Properties predicted by machine learning for real and hypothetical materials (not first-principles results).

| Crystal | Theory | Remark | Formation energy [eV atom⁻¹] |
|---|---|---|---|
| a-TeSe9 | ML-r2SCAN+rVV10 | a learned potential made the glass | 0.09 |
| a-Hf-Al-Mg-O (cation ratio Hf:Al:Mg = 60:25:15) | ML-r2SCAN+rVV10 | a learned potential made the glass | -3.53 |
| amorphous niobium-arsenic-selenium (29 at.% Nb, 46 at.% As and 25 at.% Se) | ML-r2SCAN+rVV10 | a learned potential made the glass | -0.40 |
| amorphous Hf70Ni18In12 oxide | ML-r2SCAN+rVV10 | a learned potential made the glass | -3.29 |
| amorphous molybdenum-aluminum-boron (39 at.% Mo, 20 at.% Al and 41 at.% B) | ML-DFT (r2SCAN) | a learned potential made the glass | -0.12 |
| a-Si31.7B9.5O21.2N37.6 | ML-r2SCAN+rVV10 | a learned potential made the glass | -1.59 |
| titanium-calcium-tungsten-silicon amorphous alloy (55 at.% Ti, 21 at.% Ca, 8 at.% W and 16 at.% Si) | ML-DFT (r2SCAN) | a learned potential made the glass | -0.01 |
| chromium-strontium-phosphorus amorphous alloy (73 at.% Cr, 13 at.% Sr and 14 at.% P) | ML-DFT (r2SCAN) | a learned potential made the glass | 0.19 |